triclinic BaY2(SeO3)4 (space group P-1) / ML-r2SCANh / electronic permittivity 3.08
hexagonal AgSc(CO3)2 (space group P63/m), (0001) slab / ML-r2SCAN+rVV10 / ionization energy 5.82 eV
Zr(0001) on LiCl(001) (rock salt structure) / ML-r2SCAN+rVV10 (remark: this method failed a lab check) / work of separation 0.55 J/m²
rhombohedral MgBeO2 (space group R-3m) / ML-hybrid DFT (HSE06) / estimated band gap 7.15 eV
MgPd (space group R-3m) / ML-DFT (r2SCAN) / estimated band gap 0.00 eV
Ga0.1875In0.8125As–Ga0.1875Al0.8125As heterointerface, pseudomorphic on GaAs(001) / ML-HSE06 + SOC (remark: this method failed a lab check) / electron barrier from the first layer into the second 0.80 eV
orthorhombic cadmium(II) sulfide (CdS) (space group Pnma), (100) slab / an ML model of the study of adsorption in HSE06+D4 (starting from r2SCAN+rVV10's structures) / adsorption energy of H by HSE06+D4 1.24 eV
monoclinic distrontium titanate (Sr2TiO4) (space group P21/c), F on the O site (F_O), in the growth that favours it most / ML-r2SCAN with HSE06 band edges (remark: further charges may be stable) / formation energy with Fermi level in mid gap -0.40 eV
amorphous Si/Zn-doped SnO2 (17 cation % Si and 7 cation % Zn) / ML-r2SCAN+rVV10 (remark: a learned potential made the glass) / Young's modulus 111 GPa
Tb2NiAl (space group P4/mmm), (102) surface / ML-DFT (r2SCAN) / work function 3.35 eV
YAu/Ga2AsSb(001) / ML-r2SCAN with HSE06 band edges (remark: this method failed a lab check) / electron barrier -0.19 eV
Pnma NiGe(101)/Fm-3m NaCl(100) stack / ML-r2SCAN+rVV10 with HSE06 band edges (remark: this method failed a lab check) / electron barrier 2.91 eV